Predictions of a model fitted to DFT for real and hypothetical materials (not first-principles results):

[ML-HSE06] Be₂MgS₃ (Cc), bromine substitutional on sulfur (Br_S) (remark: further charges may be stable): (0/-1) level relative to the valence band maximum = 4.1 eV
[ML-HSE06] Ba2ScTaO6 (Fm-3m), In on Ta's site (remark: further charges may be stable): (0/-1) level relative to the valence band maximum = 0.5 eV
[ML-r²SCAN with HSE06 band edges] ReSr₂NaN₄ (P2₁/m), sodium vacancy defect (Vac_Na) (remark: further charges may be stable): (0/-1) level relative to the valence band maximum = 0.7 eV
[ML-DD-RSH-CAM] Cr₂AlLi₃Fr₆H₁₈ (P1̄), hydrogen vacancy defect (Vac_H) (remark: further charges may be stable): (0/-1) level relative to the valence band maximum = 4.8 eV
[ML-HSE06] Cu2CdSiSe4 (Pmn21), Li on Cd's site (remark: further charges may be stable): (0/-1) level relative to the valence band maximum = 0.1 eV
[ML-HSE06] AlMgIO₆ (Pca2₁), iodine-on-aluminum antisite (I_Al) (remark: further charges may be stable): (0/-1) level relative to the valence band maximum = 3.5 eV
[ML-HSE06] SnTiRa₂Si₂O₁₀ (P1̄), antimony substitutional on tin (Sb_Sn) (remark: further charges may be stable): (0/-1) level relative to the valence band maximum = 4.4 eV
[ML-DD-RSH-CAM] BeMnTe₂ (I4̄2d), lithium substitutional on beryllium (Li_Be) (remark: further charges may be stable): (0/-1) level relative to the valence band maximum = 0.2 eV
[ML-r²SCAN with HSE06 band edges] Al₈PAs₇ (F4̄3m), tin substitutional on arsenic (Sn_As) (remark: further charges may be stable): (0/-1) level relative to the valence band maximum = 0.8 eV
[ML-HSE06] MoCa₂S₂O₂ (Cccm), sulfur vacancy defect (Vac_S) (remark: further charges may be stable): (0/-1) level relative to the valence band maximum = 1.5 eV
[ML-HSE06] Ga₄CdBe₃Ge₄N₁₂ (P1̄), gallium-on-germanium antisite (Ga_Ge) (remark: further charges may be stable): (0/-1) level relative to the valence band maximum = 0.4 eV
[ML-r²SCAN with HSE06 band edges] BaZnP2O7 (P-1), K on Ba's site (remark: further charges may be stable): (0/-1) level relative to the valence band maximum = 1.5 eV
[ML-HSE06] CuCaAs (P6₃/mmc), hydrogen interstitial (Hᵢ) (remark: further charges may be stable): (0/-1) level relative to the valence band maximum = 0.0 eV
[ML-HSE06] ScYSe₃ (C2/m), zinc substitutional on scandium (Zn_Sc) (remark: further charges may be stable): (0/-1) level relative to the valence band maximum = 0.1 eV
[ML-r²SCAN with HSE06 band edges] Al2GeS (I-42d), interstitial Ge (remark: further charges may be stable): (0/-1) level relative to the valence band maximum = 1.5 eV
[ML-DD-RSH-CAM] SeSnSi₂O₇ (C2), oxygen vacancy defect (Vac_O) (remark: further charges may be stable): (0/-1) level relative to the valence band maximum = 3.4 eV
[ML-r²SCAN with HSE06 band edges] TiSn3O8 (Immm), N on O's site (remark: further charges may be stable): (0/-1) level relative to the valence band maximum = 2.1 eV
[ML-r²SCAN with HSE06 band edges] β-copper(I) thiocyanate (P6₃mc), hydrogen interstitial (Hᵢ) (remark: further charges may be stable): (0/-1) level relative to the valence band maximum = 1.1 eV
[ML-HSE06] Cu2ZnSiS4 (I-42m), Cr on Zn's site (remark: further charges may be stable): (0/-1) level relative to the valence band maximum = 1.8 eV
[ML-HSE06] MgSnSb2 (I-42d), Sn on Sb's site (remark: further charges may be stable): (0/-1) level relative to the valence band maximum = 0.4 eV
[ML-r²SCAN with HSE06 band edges] Cs4Mg3H10 (Cmce), Li on Mg's site (remark: further charges may be stable): (0/-1) level relative to the valence band maximum = 1.5 eV
[ML-r²SCAN+rVV10 with HSE06 band edges] HgAg₂GeTe₂Se₂ (C2), mercury vacancy defect (Vac_Hg) (remark: further charges may be stable): (0/-1) level relative to the valence band maximum = 0.1 eV
[ML-HSE06] BaSnF₆ (barium hexafluorostannate) (R3̄), copper substitutional on tin (Cu_Sn) (remark: further charges may be stable): (0/-1) level relative to the valence band maximum = 2.8 eV
[ML-r²SCAN with HSE06 band edges] Mg₆SeS₅ (C2/m), phosphorus substitutional on sulfur (P_S) (remark: further charges may be stable): (0/-1) level relative to the valence band maximum = 1.0 eV
[ML-DD-RSH-CAM] Ba₂Li₂AsP (P6̄m2), silicon substitutional on arsenic (Si_As) (remark: further charges may be stable): (0/-1) level relative to the valence band maximum = 0.9 eV
[ML-r²SCAN with HSE06 band edges] Ta₂ZrO₇ (Pnna), nitrogen substitutional on oxygen (N_O) (remark: further charges may be stable): (0/-1) level relative to the valence band maximum = 1.7 eV
[ML-r²SCAN with HSE06 band edges] AlGaAg₂S₄ (P3̄m1), rhenium substitutional on aluminum (Re_Al) (remark: further charges may be stable): (0/-1) level relative to the valence band maximum = 1.8 eV
[ML-r²SCAN+rVV10 with HSE06 band edges] TlNdS2 (R-3m), F on S's site (remark: further charges may be stable; 4f levels left out): (0/-1) level relative to the valence band maximum = 2.0 eV
[ML-r²SCAN with HSE06 band edges] GaInSb₂ (P4̄m2), calcium substitutional on gallium (Ca_Ga) (remark: further charges may be stable): (0/-1) level relative to the valence band maximum = 0.0 eV
[ML-r²SCAN+rVV10 with HSE06 band edges] ZnAl₂Se₄ (zinc aluminum selenide) (P4̄2m), tin substitutional on zinc (Sn_Zn) (remark: further charges may be stable): (0/-1) level relative to the valence band maximum = 2.6 eV
[ML-HSE06] InAl₇Sb₃As₅ (P3m1), selenium substitutional on arsenic (Se_As) (remark: further charges may be stable): (0/-1) level relative to the valence band maximum = 1.2 eV
[ML-r²SCAN+rVV10 with HSE06 band edges] Ag₂GeTe₂S (Cmc2₁), nitrogen substitutional on tellurium (N_Te) (remark: further charges may be stable): (0/-1) level relative to the valence band maximum = 0.1 eV